Formula; Space group; Functional; Formation energy with SOC [eV/atom]
Y5AsSe4; Immm; ML-r2SCAN meta-GGA; -2.01
triclinic Tl3Sb3Br4Cl8; P-1, triclinic; ML-r²SCAN+rVV10; -1.00
tetragonal intermetallic Sc3CoAu2; P4/mmm, tetragonal; ML-r2SCAN meta-GGA; -0.69
Au6SiSb2; C2/m; ML-r2SCAN meta-GGA; 0.05
orthorhombic intermetallic Pt3Zn5; Cmcm, orthorhombic; ML-r2SCAN meta-GGA; -0.48
Rb3Sb; P63/mmc; ML-r²SCAN+rVV10; -0.53
cubic intermetallic NbMn4Ga; F-43m, cubic; ML-r2SCAN meta-GGA; 0.00
monoclinic intermetallic Sr3Pt3Ga; C2/m, monoclinic; ML-r2SCAN meta-GGA; -0.84
orthorhombic intermetallic Zn4Fe7Pt2Rh6; Cmmm, orthorhombic; ML-r2SCAN meta-GGA; -0.29
monoclinic yttrium magnesium sulfide (Y5MgS6); P21/m, monoclinic; ML-r2SCAN meta-GGA; -2.14
rhombohedral intermetallic CoSc2Au4In; R-3m, rhombohedral; ML-r2SCAN meta-GGA; -0.56
tetragonal Nb3Se2Co; P4/mmm, tetragonal; ML-r2SCAN meta-GGA; -0.54